Surrogate-model predictions for real and hypothetical materials:

Ga2In3CrZnS10 (Pna2_1), point defect Ge_Cr, Δμ at the growth limit of lowest defect ΔH_f by ML-r2SCAN+rVV10 with HSE06 band edges (remark: further charges may be stable) => E_form (E_F at midgap) 0.67 eV
BaThN2 (P63/mmc) by ML-PBEsol => modulus of rigidity (G) 49 GPa
Sr2TeBr2 (P-3m1) by ML-HSEsol (remark: without LO-TO splitting) => highest optical phonon frequency at Γ 151 cm^-1
IrCu2O5 (P2_1/c) by ML-r²SCAN => enthalpy of formation -0.70 eV/atom
Pb3MnLi6Cs2F24 (P1) by ML-r²SCAN => effective mass of holes 24.0 m_e
amorphous Ta0.9La0.1O2.4 on monolayer WSe2 by ML-r2SCAN with hybrid band edges (remark: a learned potential made the glass; this method failed a lab check) => electron tunneling barrier 0.45 eV
PaZr4N5 (I4/mmm) by ML-r²SCAN => bulk modulus 259 GPa
NbAl3 on c-BN(110) by ML-r2SCAN with HSE06 band edges (remark: this method failed a lab check) => electron injection barrier 2.86 eV
Mo5Si3(110) (I4/mcm) on a PbF2(110) (Fm-3m) substrate, coincidence cell 4 by ML-r2SCAN+rVV10 with HSE06 band edges (remark: this method failed a lab check) => electron injection barrier 1.85 eV
Si(110)–TaB2 interface, with segregated As by ML-r2SCAN with HSE06 band edges (remark: this method failed a lab check) => electron injection barrier 0.27 eV
NaKO (P4/nmm), point defect Ge_O by an ML model of the study of a defect (r2SCAN+rVV10, against HSE06's band edges) (remark: further charges may be stable) => defect formation energy for a midgap Fermi level, minimized over the allowed atomic chemical potentials 4.61 eV
a-Nb0.42Y0.31W0.27O1.55N0.517 by ML-r2SCAN with HSE06's shift (remark: a learned potential made the glass; this method failed a lab check) => predicted Tauc gap 3.41 eV
Cmcm ZrSi2(001) on P-3m1 La2O2Se(0001) by ML-r2SCAN+rVV10 with HSE06 band edges (remark: this method failed a lab check) => electron injection barrier 1.14 eV
film of crystalline Ti3Ir on amorphous ZrO2 by ML-r²SCAN (remark: a learned potential made the glass) => unrelaxed W_sep 4.70 J m⁻²
Li(110)/wurtzite-structured BeO(10−10) interface by ML-r2SCAN+rVV10 with HSE06 band edges => electron injection barrier 3.78 eV
β-Ga1.5In0.5O3/β-Al0.25In0.25Ga1.5O3 interface, (−201) orientation, at the in-plane lattice constant of β-AlGaO3 by an ML model of a dielectric-dependent hybrid + SOC (remark: this method failed a lab check) => valence band offset E_v(β-In0.5Ga1.5O3) − E_v(β-Al0.25In0.25Ga1.5O3) 0.22 eV
(0 1 1)-oriented Zn3Be3P4 surface (Pmm2), from the bulk band edges by ML-r2SCAN+rVV10 => IP 4.70 eV
Mo2Tl3I9 (P-1) by ML-r2SCAN+U+rVV10 => modulus of rigidity (G) 6.5 GPa
Hg0.375Cd0.125Mg0.5S/Hg0.125Cd0.375Mg0.5S interface, (001) orientation, at the in-plane lattice constant of GaAs by ML-HSE06 + SOC (remark: this method failed a lab check) => conduction band offset E_c(Hg0.125Cd0.375Mg0.5S) − E_c(Hg0.375Cd0.125Mg0.5S) 0.34 eV
TiScO3 (P-3) by ML-r²SCAN => r2SCAN-BTE orientationally averaged lattice thermal conductivity at 300 K in the isotopically pure limit 11.7 W/(m·K)
(1 1 0)-oriented antiperovskite SnLa3N surface by ML-r²SCAN => vacuum work function 2.37 eV
AlW on amorphous HfO2 with 7 O/nm² between them by ML-r²SCAN (remark: a learned potential made the glass) => unrelaxed W_sep 3.08 J m⁻²
a-(Al2O3)0.371(MgO)0.485(Ga2O3)0.144 by ML-r2SCAN+rVV10 (remark: a learned potential made the glass) => elastic modulus 130 GPa
VHf6Sb2 (Immm) by ML-r²SCAN => Drude plasma frequency 1.98 eV
(1 1 0)-oriented AgCo2Si surface (Fm-3m) by ML-RPBE => adsorption energy of atomic oxygen at the GGA-RPBE level -0.11 eV
PaGaC2 (P3m1), (10-11) surface by ML-r²SCAN => surface energy σ 1.17 J m⁻²
ScGdTeO6 (P321) by ML-r²SCAN (remark: without LO-TO splitting) => highest optical phonon frequency at Γ 747 cm^-1
Au3YO3 (R-3), oxygen vacancy hopping, path: the easiest by ML-r2SCAN on a learned potential's paths => E_m 1.01 eV
monolayer BiOI supported on Os(0001) by ML-r2SCAN+rVV10 => unrelaxed work of adhesion 0.67 J m⁻²
KBH4 (potassium borohydride) (Pnma) by ML-r²SCAN => effective mass of holes 4.5 m_e
ThBeN2 (Pna2_1) by ML-r2SCAN+rVV10 => modulus of rigidity (G) 60 GPa
IrMn2Se4 (P2_12_12_1) by ML-r²SCAN (remark: without LO-TO splitting) => highest optical phonon frequency at Γ 257 cm^-1